BiGa3O6 (space group Pbca) / ML-r²SCAN / formation energy from the elements -1.89 eV per atom
orthorhombic PuCoCu (space group Amm2) / ML-r²SCAN / formation energy from the elements -0.05 eV per atom
hexagonal Sr₂Au₇Al₁₂ (space group P6̄) / ML-r²SCAN / formation energy from the elements -0.55 eV per atom
tetragonal ScRu₄Sn₃ (space group I4/mmm) / ML-r²SCAN / formation energy from the elements -0.39 eV per atom
tetragonal GaPO₄ (space group P4̄2₁m) / ML-r²SCAN / formation energy from the elements -2.19 eV per atom
tetragonal SrPtZr₄O₁₀ (space group P4/ncc) / ML-HSE06 / formation energy from the elements -3.08 eV per atom
tetragonal Mn₈AlFe₂Sn₃ (space group I4/mmm) / ML-r²SCAN / formation energy from the elements -0.04 eV per atom
trigonal HfTi₄AlC₄ (space group P3̄m1) / ML-r²SCAN / formation energy from the elements -0.90 eV per atom
Zr5Co4N10 (space group P4/mmm) / ML-r²SCAN / formation energy from the elements -0.98 eV per atom
Pd4AgAu5 (space group P4/mmm) / ML-r²SCAN / formation energy from the elements -0.10 eV per atom
hexagonal Zr₃TeS₃ (space group P6₃/m) / ML-r2SCAN+rVV10 / formation energy from the elements -1.62 eV per atom
Na2Cr2SiS4O18 (space group Fddd) / ML-r²SCAN / formation energy from the elements -1.95 eV per atom
tetragonal Ir₂Ag₃InGe₄ (space group P4̄m2) / ML-r²SCAN / formation energy from the elements -0.01 eV per atom
rhombohedral Ba₂ZnCuPd₂Pt₂ (space group R3m) / ML-r²SCAN / formation energy from the elements -0.57 eV per atom
monoclinic AgAu₅Se₃ (space group P2₁/m) / ML-r2SCAN+rVV10 / formation energy from the elements -0.01 eV per atom
rhombohedral Te₂₁AsRh₁₄W₂ (space group R3̄) / ML-r²SCAN / formation energy from the elements -0.36 eV per atom
orthorhombic FrC (space group Immm) / ML-r²SCAN / formation energy from the elements 0.10 eV per atom
hexagonal ZrAuIn (space group P6̄2m) / ML-r²SCAN / formation energy from the elements -0.50 eV per atom
OGaAl (space group Pnma) / ML-r²SCAN / formation energy from the elements -1.60 eV per atom
monoclinic Sr₆Tl₂O₈(NH₂)F (space group C2) / ML-r²SCAN / formation energy from the elements -2.20 eV per atom
orthorhombic CaSnOSe (space group Pnma) / ML-r2SCAN+rVV10 / formation energy from the elements -1.85 eV per atom
Co₂CrGe Heusler alloy / ML-r²SCAN / formation energy from the elements -0.11 eV per atom
CsRbZn2As2 (space group P-1) / ML-r2SCAN+rVV10 / formation energy from the elements -0.55 eV per atom
hexagonal Mn₂Al₅Rh₃S₁₀ (space group P6̄m2) / ML-r²SCAN / formation energy from the elements -1.04 eV per atom
GeSeS (space group I41/acd) / ML-r2SCAN+rVV10 / formation energy from the elements -0.33 eV per atom
orthorhombic Na₂PdSeS (space group Cmc2₁) / ML-r²SCAN / formation energy from the elements -0.98 eV per atom
orthorhombic DyZn₂In (space group Pmma) / ML-r²SCAN / formation energy from the elements -0.44 eV per atom
NaGdSnO4 (space group Pbcm) / ML-r²SCAN / formation energy from the elements -2.54 eV per atom
tetragonal MnPt₂Bi₄ (space group I4mm) / ML-r²SCAN / formation energy from the elements -0.18 eV per atom
monoclinic Ti₂₄InAg₆Sn₃Bi₇ (space group C2) / ML-r²SCAN / formation energy from the elements -0.19 eV per atom
orthorhombic CePtIr (space group Fmm2) / ML-r²SCAN / formation energy from the elements -0.97 eV per atom
trigonal NaTlCeF₆ (space group P3̄1c) / ML-r²SCAN / formation energy from the elements -3.31 eV per atom